Approximate values from a learned model for real and hypothetical materials

amorphous SiO2/HfO2 with a dipole layer of Sm oxide; ML-r2SCAN (remark: a learned potential made the glass; this method failed a lab check; the HfO2 is largely crystalline); threshold shift: -0.492 V
amorphous SiO2/HfO2 with an oxide layer of Ce, at 3.6×10¹⁴ cations/cm²; ML-r2SCAN (remark: a learned potential made the glass; this method failed a lab check; the HfO2 is largely crystalline); threshold shift: -0.486 V
a-SiO2/a-HfO2 (oxide layer: 75% Ac + 25% Zr); ML-r2SCAN (remark: a learned potential made the glass; this method failed a lab check; the HfO2 is largely crystalline); threshold shift: -0.507 V
a-SiO2/a-HfO2 (oxide layer: 75% Li + 25% Po); ML-r2SCAN (remark: a learned potential made the glass; this method failed a lab check; the HfO2 is largely crystalline); threshold shift: -1.076 V
a-SiO2/a-HfO2 (oxide layer: 75% Nd + 25% Y); ML-r2SCAN (remark: a learned potential made the glass; this method failed a lab check; the HfO2 is largely crystalline); threshold shift: -0.545 V
a-SiO2/a-HfO2 (oxide layer: 75% V + 25% P); ML-r2SCAN (remark: a learned potential made the glass; this method failed a lab check; the HfO2 is largely crystalline); threshold shift: -0.303 V
a-SiO2/a-HfO2 (oxide layer: 50% P + 50% Sr); ML-r2SCAN (remark: a learned potential made the glass; this method failed a lab check; the HfO2 is largely crystalline); threshold shift: -0.692 V
a-SiO2/a-HfO2 (oxide layer: 75% Na + 25% Lu); ML-r2SCAN (remark: a learned potential made the glass; this method failed a lab check; the HfO2 is largely crystalline); threshold shift: -1.337 V
amorphous SiO2/HfO2 stack with an oxide layer whose cations are 50% gadolinium and 50% vanadium at a combined areal density of 3.6×10¹⁴ cm⁻²; ML-r2SCAN (remark: a learned potential made the glass; this method failed a lab check; the HfO2 is largely crystalline); threshold shift: -0.259 V
a-SiO2/a-HfO2 (oxide layer: 75% U + 25% In); ML-r2SCAN (remark: a learned potential made the glass; this method failed a lab check; the HfO2 is largely crystalline); threshold shift: -0.174 V
amorphous SiO2/HfO2 stack with an oxide layer whose cations are 50% barium and 50% holmium at a combined areal density of 10.9×10¹⁴ cm⁻²; ML-r2SCAN (remark: a learned potential made the glass; this method failed a lab check; the HfO2 is largely crystalline); threshold shift: -0.921 V
amorphous SiO2/HfO2 with an oxide layer of 75% Ge and 25% Eu; ML-r2SCAN (remark: a learned potential made the glass; this method failed a lab check; the HfO2 is largely crystalline); threshold shift: -0.176 V
amorphous SiO2/HfO2 with an oxide layer of 75% Ge and 25% Sr; ML-r2SCAN (remark: a learned potential made the glass; this method failed a lab check; the HfO2 is largely crystalline); threshold shift: -0.407 V
amorphous SiO2/HfO2 with an oxide layer of 75% Ag and 25% Ta; ML-r2SCAN (remark: a learned potential made the glass; this method failed a lab check; the HfO2 is largely crystalline); threshold shift: -0.857 V
a-SiO2/a-HfO2 (oxide layer: 75% Ca + 25% Ho); ML-r2SCAN (remark: a learned potential made the glass; this method failed a lab check; the HfO2 is largely crystalline); threshold shift: -0.759 V
amorphous SiO2/HfO2 stack with an oxide layer whose cations are 50% praseodymium and 50% lutetium at a combined areal density of 10.9×10¹⁴ cm⁻²; ML-r2SCAN (remark: a learned potential made the glass; this method failed a lab check; the HfO2 is largely crystalline); threshold shift: -0.434 V